Predictions of a model fitted to DFT for real and hypothetical materials.

KAuF4 (potassium tetrafluoroaurate) (I4/mcm); ML-r²SCAN; vibrational free energy (100 K) 39.9 meV/atom